Compound; Symmetry; Theory; Result
monoclinic Sr2La3Mg8Al4Au2; Pm, No. 6; ML-r2SCAN; predicted band gap 0.00 eV
monoclinic MnPdSi2(102) surface; P21, No. 4; ML-r2SCAN; work function 4.75 eV
monoclinic SnTa2O6; C2, No. 5; ML-r2SCAN; static dielectric constant 56.2
R-3m SrCN2(01-12) on I-42d CuInS2(101); -; ML-r2SCAN+rVV10 with HSE06 band edges; valence offset (film less substrate) -1.13 eV